Zn0.6875Cd0.3125Se/Cd0.25Mg0.75S0.625Se0.375 on Zn0.875Cd0.125Se(001) was studied in ML-HSE06 + SOC (remark: this method failed a lab check), where its electron barrier from the first layer into the second equals 0.42 eV.

Within ML-HSE06 + SOC, Cd0.125Mg0.875Se/In0.1875Al0.75Ga0.0625As0.125Sb0.875 on Al0.5Ga0.5Sb(001) (remark: this method failed a lab check) is found to have an electron barrier from the first layer into the second of 0.43 eV.